Estimates from a network trained on simulations:

According to ML-r2SCAN+D3, amorphous Ge34Sb16Te41Se9 (remark: a learned potential made the glass) has a predicted gap without tail states of 1.0 eV.

At the ML-HSE level, amorphous Si94Sc6 oxynitride with 36% N (remark: a learned potential made the glass) shows a predicted gap with tail states of 4.3 eV.

At the ML-HSE level, Al2O3–Ta2O5–SiO2 glass (47.9 mol% Al2O3, 20.2 mol% Ta2O5, 31.9 mol% SiO2) (remark: a learned potential made the glass) shows a predicted gap with tail states of 5.0 eV.

At the ML-HSE level, Ga24Ge34As34Se8 glass (at.%) (remark: a learned potential made the glass) shows a predicted gap without tail states of 1.8 eV.

At the ML-HSE level, Al2O3–SiO2–Sc2O3–Y2O3 glass (64.9 mol% Al2O3, 19.8 mol% SiO2, 8.1 mol% Sc2O3, 7.2 mol% Y2O3) (remark: a learned potential made the glass) shows a predicted gap with tail states of 5.4 eV.

At the ML-HSE level, Ga16As22Te37S25 glass (at.%) (remark: a learned potential made the glass) shows a predicted gap without tail states of 1.6 eV.

At the ML-r²SCAN level, Y2O3–La2O3–SiO2 glass (55.5 mol% Y2O3, 26.4 mol% La2O3, 18.2 mol% SiO2) (remark: a learned potential made the glass) shows a predicted gap with tail states of 4.0 eV.

According to ML-HSE, Ge55Se45 glass (at.%) (remark: a learned potential made the glass) has a predicted gap without tail states of 1.7 eV.

According to ML-HSE, Si37Sb24Te39 glass (at.%) (remark: a learned potential made the glass) has a predicted gap without tail states of 1.4 eV.

At the ML-HSE level, Ga30Si11Te28S31 glass (at.%) (remark: a learned potential made the glass) shows a predicted gap without tail states of 2.2 eV.

According to ML-HSE, Si14Sb7Te53Se26 glass (at.%) (remark: a learned potential made the glass) has a predicted gap without tail states of 1.6 eV.

According to ML-r²SCAN, Al2O3–SiO2–Ta2O5 glass (51.2 mol% Al2O3, 40 mol% SiO2, 8.8 mol% Ta2O5) (remark: a learned potential made the glass) has a predicted gap with tail states of 4.0 eV.

At the ML-r²SCAN level, Si0.81Mg0.19O0.91N0.6 glass (remark: a learned potential made the glass) shows a predicted gap with tail states of 3.4 eV.

According to ML-HSE, Si0.72Al0.28O1.09N0.51 glass (remark: a learned potential made the glass) has a predicted gap with tail states of 4.7 eV.

At the ML-r2SCAN+D3 level, Si16As12Te43Se9S20 glass (at.%) (remark: a learned potential made the glass) shows a predicted gap without tail states of 1.4 eV.

At the ML-r2SCAN+D3 level, Si38Sb12Se19S31 glass (at.%) (remark: a learned potential made the glass) shows a predicted gap without tail states of 1.9 eV.